| Formula | Space group | Case | Method | Remark | Result |
|---|---|---|---|---|---|
| Hf15SnO32 | I-42m, tetragonal | - | ML-r2SCAN | without LO-TO splitting | highest phonon wavenumber at q = 0 (without LO–TO splitting) 740 cm⁻¹ |
| AgCuF3 | Imma, orthorhombic | - | ML-HSE06 | - | predicted energy band gap 3.45 eV |
| amorphous Sn26S68Se6 | - | - | ML-r2SCAN with HSE06's shift | a learned potential made the glass; this method failed a lab check | predicted optical band gap E_g from the Tauc plot 1.51 eV |
| ordered Hf0.5Zr0.5Cl4 | Cc, monoclinic | - | ML-r2SCAN+rVV10 | - | shear modulus 8.6 GPa |
| Ba2La2HfZrZn3Ag3 | Pm, monoclinic | - | ML-r2SCAN | - | formation energy from the elements -0.17 eV per atom |
| Ba(110) on VN(001) (rock salt structure) | - | - | ML-r2SCAN+rVV10 | this method failed a lab check | W_sep 1.25 J m-2 |
| KNbO3/K0.5Na0.5Ta0.75Nb0.25O3 interface (substrate: CaTiO3(001)) | - | - | an ML model of a dielectric-dependent hybrid with spin–orbit coupling | this method failed a lab check | E_c(second layer) - E_c(first layer) 0.63 eV |
| Cs3Bi2V3O12 | Cc, monoclinic | - | ML-r2SCAN | - | high-frequency dielectric constant ε_∞ 3.70 |
| ScAl35N36 | P3m1, trigonal | - | ML-r2SCAN | - | r2SCAN high-frequency relative permittivity 4.30 |
| Y2MgNi (103) | P4/mmm, tetragonal | - | an ML model of the study of adsorption in HSE06 (starting from r2SCAN's structures) | - | E_ads of CO (HSE06) -2.38 eV |
| RbGa6Ge | P-3m1, trigonal | - | ML-r2SCAN | - | average linear thermal expansion coefficient at 300 K 16.8 10⁻⁶/K |
| Au2Hf2O5 | P2/m | - | ML-r2SCAN+U | - | shear modulus 44.5 GPa |
| CrSe2 (100) | Pbca, orthorhombic | - | an ML model of the study of adsorption in HSE06+D4 (starting from r2SCAN's structures) | - | adsorption energy E_ads of CO calculated using HSE06 with the D4 dispersion correction -0.73 eV |
| amorphous Ge21Se65Te14 | - | - | ML-r2SCAN+rVV10 | a learned potential made the glass | ΔE_f -0.10 eV per atom |
| Ca2ScRu2 | I4/mmm | - | ML-r2SCAN | - | formation energy from the elements -0.08 eV per atom |
| LiNdSn | Pnma | (100) surface | ML-r2SCAN+rVV10 | - | WF 2.36 eV |